{"formula": "CoRh2Ir2 intermetallic", "sg": "Immm", "xc": "ML-r2SCAN", "plasma energy [eV]": 5.5}